Estimated by a model fitted to DFT

MnPt(110)/CaF$_2$(110) was studied in ML-estimated r2SCAN+rVV10 (remark: this method failed a lab check: work of separation), where its work of separation equals 0.9 J/m².

MnIr(110)/TmIn$_3$(110) was studied in ML-estimated r2SCAN+rVV10, where its work of separation equals 3.1 J/m².

Within ML-estimated r2SCAN+rVV10, P42/mnm TiO2(100) on C2/c SrAl4O7(100) is found to have a work of separation of 0.7 J/m².

hexagonal Ti(0001) deposited on rhombohedral LiCoO2(0001) was studied in ML-estimated r2SCAN+rVV10 (remark: this method failed a lab check: work of separation), where its work of separation equals 2.1 J/m².

Within ML-estimated r2SCAN+rVV10, Bi(0001)/YPt$_3$(111) is found to have a work of separation of 1.7 J/m².

Within ML-estimated r2SCAN+rVV10, I41/amd MoB(001) on P-4m2 CdZnTe2(001) [zincblende (100)] (remark: this method failed a lab check: work of separation) is found to have a work of separation of 1.2 J/m².

Within ML-estimated r2SCAN+rVV10, Ru(0001) on ReB$_2$(11$\bar{2}$0) (remark: this method has passed no lab check, and failed one on pairs that react) is found to have a work of separation of 5.5 J/m².

Within ML-estimated r2SCAN+rVV10, Ta$_5$N$_6$(0001)/WB$_2$(0001) is found to have a work of separation of 3.5 J/m².

Pnma HfSi(210) on Fm-3m PmPo(100) was studied in ML-estimated r2SCAN+rVV10, where its work of separation equals 1.4 J/m².

Y(0001) on LiYF4(112) (scheelite structure) was studied in ML-estimated r2SCAN+rVV10 (remark: this method failed a lab check: a work of adhesion's change between two substrates), where its work of separation equals 0.9 J/m².

Within ML-estimated r2SCAN+rVV10, hexagonal La(0001)/Nb$_3$Se$_4$(10$\bar{1}$0) is found to have a work of separation of 1.8 J/m².

LaMg$_3$(100)/rhombohedral LaAlO$_3$(01$\bar{1}$2) was studied in ML-estimated r2SCAN+rVV10 (remark: this method failed a lab check: work of separation), where its work of separation equals 2.4 J/m².